Estimated by a model fitted to DFT

formula	method	remark	ideal work of separation [J/m2]
Pnma Cr3C(011) grown on R-3c CaCO3(10-14)	estimated r2SCAN+rVV10	this method failed a lab check: work of separation	1.57
P6/mmm YbSi2(11-21) grown on I4/mmm Bi2O2Se(101)	estimated r2SCAN+rVV10	this method failed a lab check: work of separation	1.27
R-3m RbLuO2(0001) grown on P6_3mc CdBr2(0001) [4H polytype]	estimated r2SCAN+rVV10	-	0.26
Cmmm Ta5B6(010) grown on I4/mcm Mo5Si3(100)	estimated r2SCAN+rVV10	-	4.9
P4/mmm FePd(101) on P63mc GaN(10-10)	estimated r2SCAN+rVV10	this method failed a lab check: work of separation	2.18
P6_3/mmc TaS2(0001) grown on I4/mmm Sr4P2O(101)	estimated r2SCAN+rVV10	this method failed a lab check: work of separation	1.13
Ccce AuSn4(001) grown on P6/mmm SrAg5(0001)	estimated r2SCAN+rVV10	-	1.46
P4/mmm CoPt(100) grown on P4_2/mnm V8N(100)	estimated r2SCAN+rVV10	-	5.37
Fm-3m Al(100) grown on Pm-3m PrCd(111)	estimated r2SCAN+rVV10	-	1.85
F-43m AlP(110) grown on Pnma LaCrO3(100)	estimated r2SCAN+rVV10	-	2.3
Fm-3m ZrO2(111) grown on P4_2/nmc HfO2(001)	estimated r2SCAN+rVV10	-	1.42
I4/mcm Mo5Ge3(110) grown on Pm-3m LaPb3(110)	estimated r2SCAN+rVV10	-	2.24
Fm-3m YP(100) grown on P-3m1 ZrTe2(0001)	estimated r2SCAN+rVV10	-	0.51
Fm-3m PtSn2(111) grown on Fm-3m Pt(111)	estimated r2SCAN+rVV10	-	2.64
Pm-3n V3Ge(111) on R-3m PtTe(0001)	estimated r2SCAN+rVV10	-	2.71
Pm-3m VRh3(111) grown on P4/mbm RbAlF4(100)	estimated r2SCAN+rVV10	this method failed a lab check: work of separation	0.51
Ce(111) on Nb-terminated 211 MAX-structured Nb2AlC(0001)	estimated r2SCAN+rVV10	this method has passed no lab check, and failed one on pairs that react	3.44
I4/m Ti4O5(101) grown on Pa-3 PtAs2(110)	estimated r2SCAN+rVV10	this method failed a lab check: work of separation	3.21
Ca(001) on Ga2O3(010) (β-gallia structure)	estimated r2SCAN+rVV10	this method failed a lab check: a work of adhesion's change between two substrates	3.06
I-42d CuAlTe2(110) grown on P3_221 SiO2(01-11)	estimated r2SCAN+rVV10	-	1.15
Fm-3m HoAs(100) grown on P6_3/mmc Dy(10-10)	estimated r2SCAN+rVV10	-	1.61
Fm-3m Ca(110) on I4/mmm Ba2PbO4(001)	estimated r2SCAN+rVV10	this method failed a lab check: work of separation	1.92
P-3m1 PtTe2(0001) grown on P-3m1 Sc2C(0001)	estimated r2SCAN+rVV10	-	2.15
Pmmn RuB2(110) on I-42d CuInS2(110)	estimated r2SCAN+rVV10	this method failed a lab check: work of separation	1.74